# ML estimates (not calculations)

Q: What does ML-r²SCAN+rVV10 with HSE06 band edges give for MoO₂(100) [P2₁/c] deposited on NdCuS₂(011) [P2₁/c] (remark: this method failed a lab check; 4f levels left out)?
A: The n-SBH is 1.08 eV.

Task: estimate the ML-r²SCAN+rVV10 with HSE06 band edges result for a Te dopant on a Sb site in antimony thiophosphate (#2) (remark: further charges may be stable).
Answer: E(0/+) - E_VBM 1.31 eV

Q: What does ML-DFT-r2SCAN give for TaNi2Ga on GaN(0001)?
A: The interfacial energy is 1.66 J m-2.

Task: estimate the ML-HSEsol result for Te₂S₄ (#176) (remark: without LO-TO splitting).
Answer: highest-frequency Γ mode without LO–TO splitting 420 cm-1

Task: estimate the ML-DFT-r2SCAN result for amorphous 51.9HfO₂·25.2La₂O₃·23Al₂O₃ (remark: a learned potential made the glass).
Answer: ε(0) 18.2

Q: What does ML-r²SCAN with HSE06 band edges give for c-BN(001) contacted by NiBi₂ (remark: this method failed a lab check)?
A: The n-SBH is 2.91 eV.

Q: What does ML-r²SCAN and r²SCAN+rVV10 give for Ca₂OS (#31)?
A: The ε_s is 12.3.

Q: What does ML-DFT-r2SCAN give for the (0 1 0) surface of CaScMnNbO₆ (#7)?
A: The surface energy is 1.19 J m-2.

Q: What does ML-HSE06 + SOC give for the In₀.₃₇₅Ga₀.₆₂₅As₀.₉₃₇₅Sb₀.₀₆₂₅/InP heterojunction, (001) orientation, at the in-plane lattice constant of In₀.₆₂₅Ga₀.₃₇₅P (remark: this method failed a lab check)?
A: The valence-band edge of In₀.₃₇₅Ga₀.₆₂₅As₀.₉₃₇₅Sb₀.₀₆₂₅ above that of InP is 0.55 eV.

Task: estimate the ML-DFT-r2SCAN result for Mn₇Fe (#229).
Answer: Drude plasma energy ħΩ_p 4.27 eV

Q: What does ML-r²SCAN+rVV10 with HSE06 band edges give for P42/mnm CrO2(110) on Pm-3m RbGeI3(100), fit 3 (remark: this method failed a lab check)?
A: The n-SBH is 1.12 eV.

Q: What does ML-r²SCAN+rVV10 with HSE06 band edges give for monolayer MoSe2 on 1T-TaS2 (remark: this method failed a lab check)?
A: The n-SBH is 1.27 eV.